Estimated by a model fitted to DFT

We ran ML-predicted HSE on Sc on Hf's site next to interstitial Co in HfO2 (space group Pca21) and found that its binding energy (positive if they attract) (Sc_Hf(-1) + Co_i(+2) → Sc_Hf–Co_i(+1)) is 0.67 eV. We ran ML-estimated HSE on the complex formed by a silicon vacancy and interstitial potassium in low quartz (silica) (remark: shallow levels aren't counted) and found that its transition level above valence band (+1/0) is 2.05 eV. When the complex formed by substitutional tungsten on the hafnium site and interstitial iron in HZO (space group No. 7) (an ordered alloy) is calculated with surrogate HSE (remark: shallow levels aren't counted), the transition level above valence band (+2/+1) is 3.25 eV. We ran estimated HSE on the complex formed by substitutional aluminum on the silicon site and interstitial vanadium in sinoite (disilicon dinitride oxide) and found that its binding energy (positive if they attract) (Al_Si(-1) + vanadium_i(-1) → Al_Si–vanadium_i(-2)) is -0.44 eV. When the complex formed by substitutional indium on the zirconium site and substitutional nitrogen on the oxygen site in baddeleyite (zirconia) is calculated with ML-estimated HSE, the binding energy (positive if they attract) (Fermi level at the conduction band's bottom) is -0.17 eV. We ran estimated HSE on Be on Al's site next to interstitial H in alpha-Al2O3 (space group R-3c) and found that its binding energy (positive if they attract) (Be_Al(0) + H_i(+1) → Be_Al–H_i(+1)) is 0.68 eV. We ran ML-HSE on the complex formed by a carbon self-interstitial and interstitial chromium in 4H-silicon carbide (remark: shallow levels aren't counted) and found that its transition level above valence band (+2/+1) is 0.93 eV. When the complex formed by substitutional antimony on the tin site and interstitial manganese in rutile tin dioxide is calculated with estimated HSE (remark: shallow levels aren't counted), the transition level above valence band (+5/+4) is 0.33 eV. We ran estimated r²SCAN on interstitial copper diffusion in yttrium fluoride (space group No. 62) (orthorhombic, +2 charge state) and found that its migration barrier is 1.47 eV. We ran ML-predicted HSE on the complex formed by substitutional carbon on the gallium site and substitutional iron on the gallium site in zinc-blende gallium antimonide (space group No. 216) and found that its binding energy (positive if they attract) (Fermi level at the valence band's top) is 0.3 eV. We ran ML-estimated HSE on the complex formed by substitutional lutetium on the magnesium site and substitutional scandium on the magnesium site in periclase (magnesium oxide) (remark: shallow levels aren't counted) and found that its transition level above valence band (+1/0) is 6.04 eV. We ran ML-estimated HSE on Al on Si's site next to Hf on Si's site in ZrSiO4 (space group I41/amd) (remark: shallow levels aren't counted) and found that its transition level above valence band (0/-1) is 0.71 eV. When Au on Ge's site next to interstitial Cu in diamond-cubic Ge (space group Fd-3m) is calculated with estimated HSE, the binding energy (positive if they attract) (Fermi level at mid-gap) is 0.66 eV. We ran ML-predicted HSE on the complex formed by substitutional hafnium on the boron site and interstitial oxygen in h-boron nitride (remark: shallow levels aren't counted) and found that its transition level above valence band (+1/-1) is 2.03 eV. We ran surrogate HSE on the complex formed by substitutional silicon on the nitrogen site and interstitial chromium in wurtzite gallium nitride (space group No. 186) and found that its binding energy (positive if they attract) (Si_N(-1) + Cr_i(+2) → Si_N–Cr_i(+1)) is 2.01 eV. When the complex formed by substitutional boron on the gallium site and interstitial nitrogen in monoclinic gallium oxide is calculated with ML-HSE, the binding energy (positive if they attract) (Fermi level at the conduction band's bottom) is 0.78 eV. When B on In's site next to Zr on In's site in bixbyite In2O3 (space group Ia-3) is calculated with ML-estimated HSE, the binding energy (positive if they attract) (B_In(0) + Zr_In(+1) → B_In–Zr_In(+1)) is 0.19 eV. We ran estimated r²SCAN on interstitial manganese diffusion in zinc oxide (space group No. 186) (wurtzite, +1 charge state) and found that its migration barrier is 0.73 eV. When interstitial gallium diffusion in lithium tantalate (space group No. 161) (rhombohedral, +1 charge state) is calculated with ML-r²SCAN, the migration barrier is 1.21 eV. We ran ML-predicted HSE on the complex formed by substitutional magnesium on the indium site and interstitial lithium in IGZO (space group No. 10) (an ordered alloy) and found that its binding energy (positive if they attract) (between neutral defects) is 3.07 eV. We ran ML-estimated HSE on the complex formed by substitutional barium on the aluminum site and substitutional indium on the aluminum site in zinc-blende aluminum arsenide (space group No. 216) and found that its binding energy (positive if they attract) (Ba_Al(+1) + In_Al(0) → Ba_Al–In_Al(+1)) is 0.07 eV. We ran estimated HSE on the complex formed by arsenic on the gallium site and substitutional yttrium on the gallium site in zinc-blende gallium arsenide (space group No. 216) (remark: shallow levels aren't counted) and found that its transition level above valence band (+1/0) is 0.75 eV. We ran ML-estimated HSE on O on Si's site next to interstitial Co in diamond cubic Si (space group Fd-3m) (remark: shallow levels aren't counted) and found that its transition level below conduction band (0/-1) is 0.16 eV. We ran surrogate r²SCAN on interstitial tin diffusion in gallium phosphide (space group No. 216) (zinc-blende, +4 charge state) and found that its migration barrier is 1.83 eV. We ran surrogate HSE on the complex formed by substitutional manganese on the germanium site and substitutional sulfur on the germanium site in zinc-blende SiGe (space group No. 216) (an ordered alloy) (remark: shallow levels aren't counted) and found that its transition level above valence band (0/-1) is 0.95 eV.